Machine-learning estimates, not calculations

Q: What does ML-estimated HSE06 give for a Ga atom at an interstitial site beside a Na_Ga substitution in wurtzite GaN?
A: The binding energy (positive if they attract) (Na_Ga(-2) + Ga_i(+3) → Na_Ga–Ga_i(+1)) is 4.83 eV.

Task: estimate the ML-HSE06 result for Li replacing a Zn atom next to Y in place of one Zn atom in zinc-blende ZnSe.
Answer: defect-pair binding energy for Li_Zn(-1) + Y_Zn(+1) → Li_Zn–Y_Zn(0) 0.43 eV

Task: estimate the estimated HSE06 result for Fe on B's site next to Re on B's site in cubic BAs.
Answer: binding energy (attraction positive) for Fe_B(-1) + Re_B(+2) → Fe_B–Re_B(+1) 1.02 eV

Task: estimate the ML-estimated HSE06 result for the 1NN complex of a single Sc atom replacing Si with a single N atom replacing O in zircon, ZrSiO4.
Answer: binding energy of the pair in charge state +3 2.42 eV

Q: What does estimated HSE06 give for magnesium on the copper site next to a nitrogen interstitial in cuprite Cu2O?
A: The pair binding energy at total charge 0 is 1.56 eV.

Task: estimate the ML-estimated HSE06 result for S on O's site next to interstitial H in anatase TiO2.
Answer: energy released by the reaction S_O(+4) + H_i(+1) → S_O–H_i(+5) -0.14 eV

Task: estimate the ML-HSE06 result for chlorine replacing an oxygen atom paired with an extra, interstitial potassium atom in cubic Y2O3 (Ia-3).
Answer: neutral binding energy 0.7 eV

Q: What does surrogate HSE06 give for the nearest-neighbour pair of substitutional Ta on the Al site and C at a site normally held by O in θ-Al2O3?
A: The complex binding energy, C_O(+3) + Ta_Al(+2) → C_O–Ta_Al(+5) is -2.13 eV.

Q: What does ML-predicted HSE06 give for Sn on Al's site next to interstitial Cu in zinc-blende AlAs?
A: The charge-conserving binding energy for Sn_Al(+1) + Cu_i(+1) → Sn_Al–Cu_i(+2) is -0.33 eV.

Q: What does surrogate HSE06 give for one As atom in place of a host O atom immediately neighbouring a single S atom replacing O in β-Ga2O3 (C2/m)?
A: The pair binding energy (As_O(0) + S_O(0) → As_O–S_O(0)) is 0.39 eV.

Q: What does estimated HSE06 give for the As_Hf-O_i complex in m-HfO2?
A: The Fermi-level-dependent binding energy at the host's own trapped hole's level is -0.05 eV.

Task: estimate the ML-estimated HSE06 result for the nearest-neighbour configuration of Li at an interstitial site and the H_i defect in cubic GaAs.
Answer: binding energy (positive if they attract) (H_i(-1) + Li_i(+1) → H_i–Li_i(0)) 0.8 eV